| Crystal | Symmetry | Case | Theory | Remark | Result |
|---|---|---|---|---|---|
| Ca3 In1 | P6_3/mmc, hexagonal | - | ML-PBEsol | - | resistivity at 300 K 51 μΩ cm |
| Rh2Sb/AlN (0001) contact | - | - | ML-r2SCAN with HSE06 band edges | this method failed a lab check | electron barrier 2.30 eV |
| Mg1 N2 O6 | C2/m, monoclinic | neutral Mg monovacancy (V_Mg), under magnesium-rich conditions | ML-r2SCAN | - | formation energy 9.84 eV |
| Au4 Cu3 In7 | C2/m, monoclinic | - | ML-r2SCAN | - | predicted band gap 0.00 eV |
| ZnSi(BO3)2 | P4/mmm | - | ML-r2SCAN | without LO-TO splitting | highest zone-center phonon 1258 cm-1 |
| C4 Ca1 O12 Zn3 | P-1, triclinic | native O interstitial (O_i), at the defect's most favorable μ limit | ML-r2SCAN with HSE06 band edges | further charges may be stable | formation energy with Fermi level in mid gap 2.34 eV |
| TaCr2/InAlAs2 (001) contact | - | - | ML-r2SCAN | - | interface energy 1.00 J/m² |
| Au5 La2 (010) surface | C2/c, monoclinic | - | ML-r2SCAN | - | work function 3.76 eV |
| monoclinic Ga2Se3 (010) covered by cubic FeNi3 (111) | - | - | ML-r2SCAN+rVV10 with HSE06 band edges | this method failed a lab check | electron barrier 0.79 eV |
| Ag1 In1 Se4 Zn2 | I-4, tetragonal | - | ML-r2SCAN+rVV10 | - | shear modulus 19.7 GPa |
| cubic LiCl (100)/SnSe (100) (Pnma) heterojunction | - | - | ML-r2SCAN+rVV10 with HSE06 band edges | - | valence offset (film less substrate) -3.24 eV |
| Al2 Co3 Te12 Y5 Zn2 | P2_1, monoclinic | - | ML-r2SCAN+rVV10 | without LO-TO splitting | highest zone-center phonon 346 cm-1 |
| Ba1 H1 O3 Sc1 | Pnma, orthorhombic | Sc and H on each other's sites, charge: 0 | ML-r2SCAN | - | energy to exchange two nearby atoms 2.79 eV |
| Ni1 Np1 Ru1 | Imma, orthorhombic | - | ML-r2SCAN | - | formation energy -0.26 eV/atom |
| Au4 Sn4 Ti3 | I-42m, tetragonal | Ti on the Au site (Ti_Au) | ML-DD-RSH-CAM | further charges may be stable | transition level above valence band (+1/0) 0.30 eV |
| In0.375Ga0.625As0.875P0.125/In0.125Ga0.875As0.8125P0.1875, (110) orientation, at the in-plane lattice constant of CdS0.125Se0.875 | - | - | ML-HSE06 with spin–orbit coupling | this method failed a lab check | electron barrier from the first layer into the second 0.06 eV |
| Cd7 Dy2 Ge7 Hg7 O35 Si2 | P-1, triclinic | - | ML-HSE06 | 4f levels left out | predicted band gap 2.53 eV |
| amorphous Zn0.7Sc0.3O1.15 on 4H-SiC | - | - | ML-r2SCAN with hybrid band edges | a learned potential made the glass; this method failed a lab check | electron barrier -1.10 eV |
| Hf2 Pt3 | I4/mmm, tetragonal | - | ML-r2SCAN | - | plasma frequency 4.71 eV |
| Be7 H7 O40 Si7 V2 Y7 | Fdd2, orthorhombic | - | ML-HSE06 | - | electronic permittivity 3.00 |
| β-Al0.5Ga1.5O3/β-Lu0.25In0.25Ga1.5O3, (010) orientation, at the in-plane lattice constant of β-Ga2O3 | - | - | an ML model of a dielectric-dependent hybrid with spin–orbit coupling | this method failed a lab check | electron barrier from the first layer into the second -0.52 eV |
| Ce4 La1 Rb6 Te12 Y1 | Pc, monoclinic | - | ML-HSE06 | - | predicted band gap 2.60 eV |
| GeP2S6 in bilayer form | - | - | ML-r2SCAN+rVV10 | this method failed a lab check | work of separation 0.259 J/m² |
| fcc Pt (100)/trigonal TiSe2 (0001) interface | - | - | ML-r2SCAN+rVV10 | this method failed a lab check | work of separation 1.53 J/m² |